- Zn2SeS (P-4m2), at a temperature of 300 K: ML-r2SCAN meta-GGA lattice thermal conductivity κ_l in the absence of isotopic disorder 20.4 W/(m·K)
- CaZr2O2N2 (Cmc21), at a temperature of 300 K: ML-r2SCAN meta-GGA lattice thermal conductivity κ_l in the absence of isotopic disorder 7.1 W/(m·K)